Machine-learning estimates, not calculations

[ML-estimated r2SCAN+rVV10] NiAl(110)/rutile-type SiO2(110) interface (remark: this method failed a lab check: a work of adhesion's change between two substrates): interfacial work of separation = 0.8 J m-2
[ML-estimated r2SCAN+rVV10] Fm-3m Ag(110) on P63mc CuI(11-20) (remark: this method failed a lab check: work of separation): interfacial work of separation = 0.7 J m-2
[ML-estimated r2SCAN+rVV10] Ni(111) on top of TmIn3(100): interfacial work of separation = 3 J m-2
[ML-estimated r2SCAN+rVV10] trigonal La2O3(0001) on top of GeSb2Te4(0001): interfacial work of separation = 0.3 J m-2
[ML-estimated r2SCAN+rVV10] LaZn5(10-10) on top of Ir(100): interfacial work of separation = 4.8 J m-2
[ML-estimated r2SCAN+rVV10] NbSb2(001) on top of SiC(111)A [F-43m] (remark: this method failed a lab check: work of separation): interfacial work of separation = 3.5 J m-2
[ML-estimated r2SCAN+rVV10] VRh3(110) on top of Cu2WS4(001) (remark: this method failed a lab check: work of separation): interfacial work of separation = 1.9 J m-2
[ML-estimated r2SCAN+rVV10] I4/mcm RbN3(112) on P63/mmc MoSe2(0001): interfacial work of separation = 0.2 J m-2
[ML-estimated r2SCAN+rVV10] Ti2AlN(0001) on top of CsAgO(110) (remark: this method failed a lab check: work of separation): interfacial work of separation = 3.3 J m-2
[ML-estimated r2SCAN+rVV10] P-6m2 WN(10-10) on F-43m CdTe(100) (remark: this method failed a lab check: work of separation): interfacial work of separation = 0.4 J m-2
[ML-estimated r2SCAN+rVV10] I4/mcm V5Si3(110) on P63/mmc Tc(0001): interfacial work of separation = 5.3 J m-2
[ML-estimated r2SCAN+rVV10] La(001)/TaN-terminated Ta2N(11−21) interface (remark: this method has passed no lab check, and failed one on pairs that react): interfacial work of separation = 2.5 J m-2